Machine-learning estimates, not calculations

| formula | theory | remark | work of separation [J/m²] |
|---|---|---|---|
| Fm-3m Ag(110) on Fm-3m Na2S(111) | ML-predicted r2SCAN+rVV10 | this method failed a lab check: work of separation | 0.72 |
| Be(0001) on TiC(110) (rock salt structure) | ML-predicted r2SCAN+rVV10 | this method has passed no lab check, and failed one on pairs that react | 4.54 |
| monoclinic TiS₃(001)/tetragonal Ca₄As₂O(001) | ML-predicted r2SCAN+rVV10 | - | 0.51 |
| rhombohedral KSmS₂(0001)/cubic CdS(111)B | ML-predicted r2SCAN+rVV10 | - | 0.64 |
| orthorhombic CrB(111)/hexagonal YGa₂(101̄1) | ML-predicted r2SCAN+rVV10 | - | 2.76 |
| cubic TiCoSb(110)/monoclinic Gd₃BiO₃(100) | ML-predicted r2SCAN+rVV10 | - | 2.19 |
| fcc Pt(111)/trigonal Li₂CeP₂(0001) | ML-predicted r2SCAN+rVV10 | this method failed a lab check: work of separation | 1.98 |
| hexagonal BaAg₅(0001)/antiperovskite Ti₃InN(111) | ML-predicted r2SCAN+rVV10 | - | 2.52 |
| rock-salt PaAs(100)/tetragonal Ba₂Nb₅O₉(001) | ML-predicted r2SCAN+rVV10 | - | 1.82 |
| rhombohedral KPrS₂(0001)/tetragonal CuInSe₂(110) | ML-predicted r2SCAN+rVV10 | - | 0.37 |
| hexagonal Ti₃Se₄(101̄0)/tetragonal Nb₃Si₂(100) | ML-predicted r2SCAN+rVV10 | - | 2.57 |
| Cmcm YGe(111) on P-4m2 AlGaAs2(001) [zincblende (100)] | ML-predicted r2SCAN+rVV10 | this method failed a lab check: work of separation | 1.31 |
| orthorhombic AgCuS(001)/trigonal AgScSe₂(101̄0) | ML-predicted r2SCAN+rVV10 | - | 1.39 |
| P6/mmm AlB2(0001) on P-31c Ti3O(0001) | ML-predicted r2SCAN+rVV10 | - | 7.16 |
| L12 CuAu₃(100)/spinel ZnCr₂O₄(100) | ML-predicted r2SCAN+rVV10 | this method failed a lab check: work of separation | 1.98 |
| bcc Na(100)/hexagonal BaAgP(101̄2) | ML-predicted r2SCAN+rVV10 | this method failed a lab check: work of separation | 0.64 |